glassy (ZrO2)0.93(Ta2O5)0.07 by ML-r2SCAN+rVV10 (remark: a learned potential made the glass) -> elastic modulus (E) 135 GPa
glassy Ge0.58Si0.28Al0.14O1.219N0.474 by ML-r2SCAN+rVV10 (remark: a learned potential made the glass) -> elastic modulus (E) 93 GPa
amorphous Na80Al17Ta3 oxide by ML-r2SCAN+rVV10 (remark: a learned potential made the glass) -> elastic modulus (E) 47.8 GPa
amorphous Si59P34Ca7 oxide by ML-r2SCAN+rVV10 (remark: a learned potential made the glass) -> elastic modulus (E) 57 GPa
melt-quenched amorphous W82Mo16Si2 by ML-DFT-r2SCAN (remark: a learned potential made the glass; the modulus is about 15% above a fully relaxed glass's) -> elastic modulus (E) 223 GPa
amorphous Nb82Pt18 oxynitride with 22% N by ML-r2SCAN+rVV10 (remark: a learned potential made the glass) -> elastic modulus (E) 95 GPa
glassy (TiO2)0.701(Nb2O5)0.299 by ML-r2SCAN+rVV10 (remark: a learned potential made the glass) -> elastic modulus (E) 94 GPa
glassy Fe28W25Si28B19 by ML-DFT-r2SCAN (remark: a learned potential made the glass; the modulus is about 15% above a fully relaxed glass's) -> elastic modulus (E) 203 GPa
amorphous Sb56Sn23Sc21 oxide by ML-r2SCAN+rVV10 (remark: a learned potential made the glass) -> elastic modulus (E) 107 GPa
glassy (TiO2)0.656(GeO2)0.318(Al2O3)0.026 by ML-r2SCAN+rVV10 (remark: a learned potential made the glass) -> elastic modulus (E) 96 GPa
glassy Ga29Ge6Se65 by ML-r2SCAN+rVV10 (remark: a learned potential made the glass) -> elastic modulus (E) 27.9 GPa
amorphous In44Zn38Si18 oxide by ML-r2SCAN+rVV10 (remark: a learned potential made the glass) -> elastic modulus (E) 95 GPa
glassy Ti85N15 (mass density 2.383 g cm⁻³) by ML-r2SCAN+rVV10 (remark: a learned potential made the glass) -> elastic modulus (E) 135 GPa
amorphous Sb43Hf36Bi21 oxide by ML-r2SCAN+rVV10 (remark: a learned potential made the glass) -> elastic modulus (E) 87 GPa
glassy (Al2O3)0.325(TiO2)0.503(WO3)0.172 by ML-r2SCAN+rVV10 (remark: a learned potential made the glass) -> elastic modulus (E) 117 GPa
glassy (GeO2)0.66(CaO)0.18(TeO2)0.16 by ML-r2SCAN+rVV10 (remark: a learned potential made the glass) -> elastic modulus (E) 57 GPa
glassy W56B24Te20 by ML-DFT-r2SCAN (remark: a learned potential made the glass; the modulus is about 15% above a fully relaxed glass's) -> elastic modulus (E) 119 GPa
melt-quenched amorphous Co65Y20P15 by ML-DFT-r2SCAN (remark: a learned potential made the glass; the modulus is about 15% above a fully relaxed glass's) -> elastic modulus (E) 111 GPa
glassy (TiO2)0.659(ZrO2)0.259(Ta2O5)0.081 by ML-r2SCAN+rVV10 (remark: a learned potential made the glass) -> elastic modulus (E) 122 GPa
glassy (Y2O3)0.681(ZrO2)0.319 by ML-r2SCAN+rVV10 (remark: a learned potential made the glass) -> elastic modulus (E) 118 GPa
amorphous La48Te41As11 by ML-r2SCAN+rVV10 (remark: a learned potential made the glass) -> elastic modulus (E) 42.8 GPa
glassy Si0.71Al0.17Ba0.12O0.788N0.671 by ML-r2SCAN+rVV10 (remark: a learned potential made the glass) -> elastic modulus (E) 124 GPa
glassy Fe93H7 (mass density 2.230 g cm⁻³) by ML-r2SCAN+rVV10 (remark: a learned potential made the glass) -> elastic modulus (E) 168 GPa
glassy Ge6As59Te35 by ML-r2SCAN+rVV10 (remark: a learned potential made the glass) -> elastic modulus (E) 22.7 GPa